* Si1−xGex (x = 0.3125)/Si1−xGex (x = 0.90625) heterostructure, pseudomorphic on Si0.71875Ge0.28125(001): ML-HSE06+SOC (remark: this method failed a lab check) VBO (first layer − the second layer) -0.63 eV
* hexagonal IH4In(Sm2O4)2·2H2O (P6222): ML-r2SCAN+rVV10 shear modulus G 32.2 GPa
* trigonal W4Hf5Se6S36 (P3): ML-GW (G0W0@r2SCAN) predicted band gap Eg 2.37 eV
* amorphous ZnO-WO3-MgO (23 mol% WO3 and 21 mol% MgO, balance ZnO): ML-r2SCAN with HSE06's shift (remark: a learned potential made the glass; this method failed a lab check) predicted band gap energy by the Tauc method 3.90 eV